Machine-learning estimates, not calculations

| Compound | Space group | Case | Functional | Result |
|---|---|---|---|---|
| bixbyite In2O3 | - | complex of Mg on the In site and Fe on the In site | surrogate HSE06 | binding energy (positive if they attract) (Fe_In(+1) + Mg_In(0) → Fe_In–Mg_In(+1)) 0.42 eV |
| 4H-SiC | - | complex of vanadium on the Si site and Sn on the C site | surrogate HSE06 | binding energy (positive if they attract) (Sn_C(0) + vanadium_Si(+1) → Sn_C–vanadium_Si(+1)) 1.28 eV |
| GaN | - | complex of Na on the Ga site and Na on the Ga site | ML-estimated HSE06 | binding energy (positive if they attract) (Na_Ga(-1) + Na_Ga(-1) → Na_Ga–Na_Ga(-2)) 0.08 eV |
| diamond cubic Si | Fd-3m | Sc on Si's site next to a vacancy of Si | ML-predicted HSE06 | binding energy (positive if they attract) (Sc_Si(0) + v_Si(+1) → Sc_Si–v_Si(+1)) 2.61 eV |
| α-quartz SiO2 | P3221 | B on Si's site next to Te on O's site | ML-estimated HSE06 | binding energy (positive if they attract) (Fermi level at the conduction band's bottom) 0.72 eV |
| monoclinic ZrO2 | P21/c | complex of Mg on the Zr site and Ca on the Zr site | ML-estimated HSE06 | binding energy (positive if they attract) (Ca_Zr(-2) + Mg_Zr(0) → Ca_Zr–Mg_Zr(-2)) 0.81 eV |
| monoclinic Ga2O3 | - | complex of the N interstitial and Hf on the Ga site | ML-predicted HSE06 | binding energy (positive if they attract) (Hf_Ga(+1) + N_i(-1) → Hf_Ga–N_i(0)) 1.04 eV |
| α-Al2O3 | - | complex of the Cl interstitial and Sc on the Al site | ML-HSE06 | binding energy (positive if they attract) (Fermi level at mid-gap) 0.6 eV |
| HfZrO4 | Pc | W on Hf's site next to interstitial N, an ordered alloy | surrogate HSE06 | binding energy (positive if they attract) (W_Hf(-2) + N_i(-1) → W_Hf–N_i(-3)) 0.27 eV |
| 2H-WSe2 | P63/mmc | O on Se's site next to interstitial Li | surrogate HSE06 | binding energy (positive if they attract) (between neutral defects) 0.01 eV |
| α-SnO | P4/nmm | B on Sn's site next to Ti on Sn's site | ML-HSE06 | binding energy (positive if they attract) (B_Sn(-1) + Ti_Sn(0) → B_Sn–Ti_Sn(-1)) 0.02 eV |
| wurtzite AlN | P63mc | La on Al's site next to Sr on Al's site | ML-predicted HSE06 | binding energy (positive if they attract) (La_Al(0) + Sr_Al(+1) → La_Al–Sr_Al(+1)) 0.38 eV |
| rutile GeO2 | - | complex of P on the Ge site and La on the Ge site | ML-estimated HSE06 | binding energy (positive if they attract) (between neutral defects) 3.83 eV |
| cubic BAs | F-43m | La on B's site next to a vacancy of B | ML-estimated HSE06 | binding energy (positive if they attract) (La_B(0) + v_B(-1) → La_B–v_B(-1)) 1.29 eV |
| c-BN | - | complex of the Ni interstitial and Re on the B site | ML-predicted HSE06 | binding energy (positive if they attract) (Fermi level at the valence band's top) -2.13 eV |
| sinoite (Si2N2O) | - | complex of C on the O site and Be on the Si site | ML-estimated HSE06 | binding energy (positive if they attract) (Fermi level at the conduction band's bottom) -2.82 eV |